Within ML-r²SCAN+rVV10, the (010) surface of Ac2SiF6 (Fmmm) (from the bulk band edges) is found to have an electron affinity χ of 1.95 eV.
Within ML-hybrid DFT (HSE06), CePuCl6 (12-31) (P-6) (from the bulk band edges) is found to have an electron affinity χ of 4.47 eV.
Within ML-hybrid DFT (HSE06), λ-SmBO3 (101) (from the bulk band edges) (remark: 4f levels left out) is found to have an electron affinity χ of 0.49 eV.
Within ML-hybrid DFT (HSE06), Sr2Zr6O13 (40-1) (C2/m) (from the bulk band edges) is found to have an electron affinity χ of 1.90 eV.
The (001) surface of K2AlP2S7 (C2) (from the bulk band edges) was studied in ML-r²SCAN+rVV10, where its electron affinity χ equals 2.24 eV.
Mg2RhS4O12 (100) (P2/c) (from the bulk band edges) was studied in ML-hybrid DFT (HSE06), where its electron affinity χ equals 4.98 eV.
Rb4BaSi2O7 (1-21) (P-1) (from the bulk band edges) was studied in ML-hybrid DFT (HSE06), where its electron affinity χ equals -0.74 eV.
TaZnSiAg5Te8 (121) (P-1) (from the bulk band edges) was studied in ML-hybrid DFT (HSE06), where its electron affinity χ equals 4.15 eV.
Within ML-DFT (r2SCAN), the (100) surface of Ba8ZrGe7O24 (I4mm) (from the bulk band edges) is found to have an electron affinity χ of 3.06 eV.
Within ML-hybrid DFT (HSE06), the (001) surface of Rb4Cu3Ag2O6 (P-1) (from the bulk band edges) is found to have an electron affinity χ of 0.92 eV.
Within ML-DFT (r2SCAN), Cs2AgSb (331) (F-43m) (from the bulk band edges) is found to have an electron affinity χ of 1.19 eV.
Within ML-hybrid DFT (HSE06), ZnSi2O5 (110) (C2/c) (from the bulk band edges) is found to have an electron affinity χ of 3.26 eV.